ML estimates for known or invented materials (not calculations)

Calculations on Ti10Ir3Pt2Pb10 in I4/mmm with ML-r²SCAN yield a modulus of rigidity of 32 GPa.

With ML-r²SCAN, we obtain for Ni with Mn in solid solution (500 K) an intergranular segregation free energy of -0.2 eV.

Calculations on monoclinic Co4Ni8Te3Se12 in P21 with ML-r²SCAN yield an estimated energy band gap of 0.0 eV.

Calculations on a-Ta-Al-K-O (cation ratio Ta:Al:K = 46:32:22) with ML-r²SCAN with HSE06's shift (remark: a learned potential made the glass; this method failed a lab check) yield an estimated E_Tauc of 5.0 eV.